Surrogate-model predictions

| Formula | Space group | Case | Theory | Remark | +4/+3 level, VBM-referenced [eV] |
|---|---|---|---|---|---|
| monoclinic HfO2 | P21/c | N on O's site next to interstitial Ni | ML-estimated HSE06 | shallow levels aren't counted | 0.93 |